Estimates, from a fitted model

# ML-estimated modulus of elasticity [GPa]; ML-estimated thermal conductivity k [W/(m K)]; ML-estimated θ_D [K]; ML-estimated bulk modulus K [GPa]
Nb$_{0.08}$Ta$_{0.92}$ (Im$\bar{3}$m): 182 52 255 200
BeNi$_{0.3}$Pd$_{0.7}$: 183 53 427 180
GaAlTi$_6$C$_4$: 294 26.2 713 160
InNb$_4$HfN$_4$: 296 11.2 440 220
Ga$_2$Na$_5$C$_3$: 48.3 3.78 339 35
Nb$_2$CuS$_6$: 65 4.39 289 55
B$_6$Sc: 211 51 813 170
GeC1.017Se0.0045Te0.0105: 340 212 706 180